TiN(001)/scheelite-type SrMoO4(112) by ML-r²SCAN+rVV10 (remark: this method failed a lab check) => work of separation 0.9 J/m²